Machine-learning estimates, not calculations

zinc-blende GaP, V_{P}-mediated As_{P} diffusion, q = +1; surrogate r²SCAN; migration barrier: 2.76 eV